# Learned estimates of DFT results for materials that may not exist

When amorphous Si74Ta20Y6 oxynitride with 39% N is calculated with an ML model of a learned potential, the dens. is 4.0 g/cm3.
When amorphous Sb86Al14 oxide is calculated with an ML model of a learned potential, the dens. is 4.3 g/cm3.
When glassy Al2O3–SiO2–Sc2O3 (43.4 mol% Al2O3, 45 mol% SiO2, 11.6 mol% Sc2O3) is calculated with an ML model of a learned potential, the dens. is 2.8 g/cm3.
When amorphous Sb40Se9Te51 is calculated with an ML model of a learned potential, the dens. is 5.9 g/cm3.
We ran an ML model of a learned potential on glassy Ga20Ge6Sb9S65 (at.%) and found that its dens. is 3.3 g/cm3.
When glassy Si0.86Ta0.09Sc0.05O1.42N0.4 is calculated with an ML model of a learned potential, the dens. is 3.0 g/cm3.
When a-Si0.56Y0.26Sc0.18OxNy (N/(N+O) = 0.3) is calculated with an ML model of a learned potential, the dens. is 3.6 g/cm3.
We ran an ML model of a learned potential on glassy Ge15Si18Se67 (at.%) and found that its dens. is 3.4 g/cm3.
We ran an ML model of a learned potential on glassy As18Se40S42 (at.%) and found that its dens. is 3.3 g/cm3.
We ran an ML model of a learned potential on melt-quenched amorphous Bi62Ge12As26 (at.%) and found that its dens. is 5.7 g/cm3.
When glassy Al2O3–MgO–SiO2–TiO2 (31.6 mol% Al2O3, 32.9 mol% MgO, 22.4 mol% SiO2, 13.2 mol% TiO2) is calculated with an ML model of a learned potential, the dens. is 2.8 g/cm3.
When glassy Si0.6Y0.18Al0.11Ti0.11O1.72N0.09 is calculated with an ML model of a learned potential, the dens. is 3.0 g/cm3.
We ran an ML model of a learned potential on amorphous Ge67Mg26Sc7 oxynitride with 12% N and found that its dens. is 3.7 g/cm3.
When amorphous Si74Y20Al6 oxynitride with 20% N is calculated with an ML model of a learned potential, the dens. is 3.1 g/cm3.
When amorphous Au67Si33 oxide is calculated with an ML model of a learned potential, the dens. is 4.2 g/cm3.
We ran an ML model of a learned potential on glassy Te0.7Y0.3O1.13N0.48 and found that its dens. is 4.9 g/cm3.
We ran an ML model of a learned potential on glassy Ga18Ge29Sb14S39 (at.%) and found that its dens. is 4.2 g/cm3.
When glassy Ge15Sb4Te48S33 (at.%) is calculated with an ML model of a learned potential, the dens. is 4.5 g/cm3.
When glassy Ga0.81Al0.19O0.86N0.42 is calculated with an ML model of a learned potential, the dens. is 4.2 g/cm3.
We ran an ML model of a learned potential on glassy Si8Te70Se22 (at.%) and found that its dens. is 5.2 g/cm3.
We ran an ML model of a learned potential on glassy Ga12Ge28As17S43 (at.%) and found that its dens. is 3.8 g/cm3.
We ran an ML model of a learned potential on glassy Si0.67Ba0.22Y0.11O1.09N0.42 and found that its dens. is 3.6 g/cm3.
When amorphous As34Si18Ge4Se44 is calculated with an ML model of a learned potential, the dens. is 3.7 g/cm3.
We ran an ML model of a learned potential on amorphous Al50Si21Mg16Y13 oxide and found that its dens. is 3.1 g/cm3.
When glassy Sb10Te59S31 (at.%) is calculated with an ML model of a learned potential, the dens. is 5.1 g/cm3.
We ran an ML model of a learned potential on amorphous Si14Sb12Se54S20 and found that its dens. is 3.7 g/cm3.
When amorphous Y46Sb34Ti20 oxide is calculated with an ML model of a learned potential, the dens. is 4.8 g/cm3.
When glassy Si10As32Te46Se12 (at.%) is calculated with an ML model of a learned potential, the dens. is 4.8 g/cm3.
We ran an ML model of a learned potential on glassy Al2O3-Sc2O3 (molar ratio 84:16) and found that its dens. is 3.1 g/cm3.
We ran an ML model of a learned potential on glassy Al2O3–Y2O3–SiO2–Sc2O3 (63.3 mol% Al2O3, 16.5 mol% Y2O3, 16.5 mol% SiO2, 3.7 mol% Sc2O3) and found that its dens. is 3.4 g/cm3.
When amorphous Sc36Mg26Si20Al18 oxide is calculated with an ML model of a learned potential, the dens. is 3.2 g/cm3.
We ran an ML model of a learned potential on glassy TiO2–SiO2–Al2O3 (54.7 mol% TiO2, 40 mol% SiO2, 5.3 mol% Al2O3) and found that its dens. is 3.1 g/cm3.